Estimates, from a fitted model

For each compound: ML-estimated formation enthalpy [eV/atom]; ML-estimated thermal conductivity [W/(m K)]; ML-estimated melting temperature T_m [K]
Ho2V4O11 -3.0 2.68 1983
TbCuSi<sub>3</sub> -0.49 24.3 1360
LaB<sub>2</sub> -0.55 30.1 2166
Y2Se3 -2.1 2.59 1883
CdHBrO -1.2 1.69 876
Cs<sub>0.8</sub>Rb<sub>0.2</sub>BrO<sub>3</sub> -0.78 0.78 624
BaHg<sub>2</sub> -0.54 9.2 923
Y3ReBr3O5 -2.8 2.03 1623
CrF<sub>7</sub> -1.9 1.74 253
CdSn -0.01 63 458
Rb3MoAs3 -0.48 1.20 971
Bi<sub>2</sub>S<sub>2</sub>Se -0.32 1.02 988
Sr<sub>3</sub>CaCr<sub>3</sub>Rh<sub>2</sub>O<sub>16</sub> -2.2 2.06 1442
sodium bismuth fluoride -2.6 1.14 919
LaPd<sub>2</sub> -0.8 22.3 1627
Fe<sub>2</sub>RuO<sub>4</sub> (Fd-3m, cubic) -1.4 5.7 1589